Estimates for ideal, clean interfaces

## Ag(110) [Fm$\bar{3}$m] deposited on Rh(110) [Fm$\bar{3}$m]
ML-r²SCAN+rVV10 results
ideal work of separation: 2.93 J/m2

## HfSiS(001) [P4/nmm] deposited on Ta$_{5}$Ge$_{3}$(110) [I4/mcm]
ML-r²SCAN+rVV10 results
ideal work of separation: 1.98 J/m2

## V$_{3}$S(110) [I$\bar{4}$2m] deposited on BaNb$_{7}$O$_{9}$(001) [P4/mmm]
ML-r²SCAN+rVV10 results
ideal work of separation: 1.78 J/m2

## I4/mmm ZrH2(101) on Pm-3m ScAl3(100)
ML-r²SCAN+rVV10 results
ideal work of separation: 2.35 J/m2

## PdCu$_{3}$(111) [Pm$\bar{3}$m] deposited on KF(100) [Fm$\bar{3}$m]
ML-r²SCAN+rVV10 results
remark: this method failed a lab check: work of separation
ideal work of separation: 0.35 J/m2

## TiAl$_{3}$(001) [I4/mmm] deposited on K$_{2}$Pt(111) [Fm$\bar{3}$m]
ML-r²SCAN+rVV10 results
remark: this method failed a lab check: work of separation
ideal work of separation: 0.59 J/m2

## MnIr(110) [P4/mmm] deposited on YCuO$_{2}$(10$\bar{1}$0) [P6$_{3}$/mmc]
ML-r²SCAN+rVV10 results
remark: this method failed a lab check: work of separation
ideal work of separation: 2 J/m2

## CoSn$_{2}$(101) [I4/mcm] deposited on MoP(10$\bar{1}$1) [P$\bar{6}$m2]
ML-r²SCAN+rVV10 results
ideal work of separation: 2.71 J/m2

## LaRu$_{2}$(100) [Fd$\bar{3}$m] deposited on AlInAs$_{2}$(001) [P$\bar{4}$m2] [zincblende (100)]
ML-r²SCAN+rVV10 results
remark: this method failed a lab check: work of separation
ideal work of separation: 2.17 J/m2

## Cr(111) [Im$\bar{3}$m] deposited on AlAs(111)A [F$\bar{4}$3m]
ML-r²SCAN+rVV10 results
remark: this method failed a lab check: work of separation
ideal work of separation: 2.96 J/m2

## ZnSe(110) [F$\bar{4}$3m] deposited on RbAu(110) [Pm$\bar{3}$m]
ML-r²SCAN+rVV10 results
ideal work of separation: 0.59 J/m2

## Pd$_{7}$Se$_{2}$(10$\bar{1}$) [P2$_{1}$/c] deposited on NbPd$_{3}$(001) [I4/mmm]
ML-r²SCAN+rVV10 results
ideal work of separation: 4.48 J/m2

## P42/nmc Nb4O5(201) on R-3m Sr2NI(0001)
ML-r²SCAN+rVV10 results
remark: this method failed a lab check: work of separation
ideal work of separation: 0.31 J/m2

## NbN(10$\bar{1}$0) [P$\bar{6}$m2] deposited on CoSi(100) [P2$_{1}$3]
ML-r²SCAN+rVV10 results
ideal work of separation: 1.92 J/m2

## Ar(100) [Fm$\bar{3}$m] deposited on CeO$_{2}$(110) [Fm$\bar{3}$m]
ML-r²SCAN+rVV10 results
ideal work of separation: 0.17 J/m2

## W(111) [Im$\bar{3}$m] deposited on Pd$_{3}$S(001) [Cmcm]
ML-r²SCAN+rVV10 results
ideal work of separation: 4.42 J/m2